Calculated results with some random noise added

4H-carborundum, complex of vanadium on the Si site and H at an interstitial site | approximate HSE06 | binding energy of the complex for vanadium_Si^{•} + H_i^{•} ⇌ (vanadium_Si–H_i)^{••} (positive means attraction): 0.01 eV
monoclinic hafnium dioxide, complex of Si on the Hf site and Ti on the Hf site | approximate HSE06 | binding energy of the complex for EF = Ev + Eg/2 (positive means attraction): 0 eV
gallia (Ga2O3) [C2/m], Mo_i migration, β-phase, q = +2, unpaired electrons: 2 | approximate HSE06 (remark: In r2SCAN a form with the displaced host atom further from the guest, or the host further rearranged, lies up to 0.3 eV below the lowest compact form) | ΔEm ([0 1 0] direction): 1.38 eV